A machine-learned model estimated all of the following values to approximate the stated functional; they are not calculations or measurements. Some random noise has been added.

Based on estimated DFT-r2SCAN, the segregation energy (negative when the best interface site is more stable than a site inside the semiconductor) for an extra vanadium atom between lattice sites at an interface site in the a-SiO$_2$/Ge(100) stack (remark: an idealized interface; a learned potential made the glass) is estimated at about -2.60 eV.
We consider aluminum on a host lattice site placed at the Tl (hcp)-on-Ge(100) interface (remark: an idealized interface), for which the estimated DFT-r2SCAN bulk-to-interface transfer energy (dopant energy at the best interface site minus that in the semiconductor) is -0.46 eV.
The table lists the estimated DFT-r2SCAN bulk-to-interface transfer energy (dopant energy at the best interface site minus that in the semiconductor) for a single indium atom replacing Ge at the junction of ZrGe$_2$ and Ge(100) (remark: an idealized interface) as about -1.3 eV.
The estimated DFT-r2SCAN data give the segregation energy (final minus initial energy as the dopant leaves the semiconductor interior for the best interface site) for the Co/Si(100) heterointerface hosting the Pt_i defect (remark: an idealized interface) as about -2.04 eV.
Within the estimated DFT-r2SCAN approximation, the energy of segregation (dopant at the optimal interface site minus dopant in the semiconductor) for scandium at an interstitial site at the VIr$_3$/Si(111) interface (remark: an idealized interface) takes the value about -3.3 eV.
When an interstitial sodium atom in the interfacial region of WP$_2$/Si(111) (remark: an idealized interface) is treated with estimated DFT-r2SCAN, the interface segregation energy is about -2.1 eV.
Checked the estimated DFT-r2SCAN dopant segregation energy (positive if the dopant prefers the semiconductor interior to every interface site) for an interface between Ni$_3$Si and Ge(100) containing the Cu_i defect (remark: an idealized interface) and got -2.03 eV.
Estimated DFT-r2SCAN | a substitutional selenium atom located at the SiGe(100)/a-SiO$_{1.22}$N$_{0.52}$ boundary (remark: an idealized interface; a learned potential made the glass) | dopant segregation energy | -2.05 eV
Modelling substitutional bismuth at the interface between ZrCr$_2$ and Si(100) (remark: an idealized interface) with estimated DFT-r2SCAN, one finds that the interface segregation energy (referenced to the dopant inside the semiconductor, negative if the best interface site attracts it) is about -1.6 eV.
If estimated DFT-r2SCAN is used for one boron atom in place of a host Si atom at the interface of Ni$_3$B on Si(110) (remark: an idealized interface), the resulting best-site segregation energy is about -0.95 eV.
Evaluating the segregation energy for nitrogen at a site normally held by Si at the boundary between Si(111) and a film of Mo$_3$Ge (remark: an idealized interface) with estimated DFT-r2SCAN gives about -2.12 eV.
This section concerns substitutional gallium on the Si site at the SiGe(100) face beneath a layer of Sr$_5$Si$_3$ (remark: an idealized interface), whose segregation energy in estimated DFT-r2SCAN is -0.53 eV.
Entry for the Au_i defect at the junction of TiSi$_2$ and Ge(100) (remark: an idealized interface): estimated DFT-r2SCAN dopant segregation energy = -3.3 eV.
The segregation energy per dopant atom obtained with estimated DFT-r2SCAN for the Hf$_5$Sn$_3$ (relaxed from COD 1523285)/Ge(100) heterointerface hosting the carbon interstitial (remark: an idealized interface) is -2.9 eV.
Within the estimated DFT-r2SCAN approximation, the interfacial segregation energy (energy at the preferred interface site, taking the semiconductor interior as zero) for one aluminum atom in place of a host Ge atom at the interface of TiN on Ge(100) (remark: an idealized interface) takes the value -0.5 eV.
